# Values estimated by a neural network for real and hypothetical materials (not first-principles results)

We ran ML-r2SCAN on Mg₂Si₈Pd₅Au₅ (space group R3̄) and found that its reflectance (550 nm) is 55.7 %.

We ran ML-r2SCAN on InSb₂Se (space group P4/mmm) and found that its reflectance (550 nm) is 64.4 %.

When Ag₂CuSc (space group P4mm) is calculated with ML-r2SCAN, the reflectance (550 nm) is 50.7 %.

We ran ML-r2SCAN on Sc5AlGa5Cu2 (space group Fmm2) and found that its reflectance (550 nm) is 49.6 %.

When Y₂Ni₂Sn (space group C2/c) is calculated with ML-r2SCAN, the reflectance (550 nm) is 51.3 %.

We ran ML-r2SCAN on Cs₂NaTa₅GeW₄ (space group I4/mmm) and found that its reflectance (550 nm) is 43.0 %.

When WPd₅S₄ (space group P4/mmm) is calculated with ML-r2SCAN, the reflectance (550 nm) is 45.1 %.

When LiRh₃Al₂ (space group Fm3̄) is calculated with ML-r2SCAN, the reflectance (550 nm) is 52.6 %.